1. PdRu4Ti5 (P4/mmm, #123): ML-DFT (r2SCAN) plasma frequency ωp 3.6 eV
2. Ac2Sr3Te3Se3 (Immm, #71): ML-r2SCAN and r2SCAN+rVV10 static εr 12